CaTi2O5(001) (Pbcn), from the bulk band edges by ML-DFT-r2SCAN => ionization potential 6.49 eV
AlTaO4 (C2/m), (010) surface, from the bulk band edges by ML-r2SCAN+U => ionization potential 7.51 eV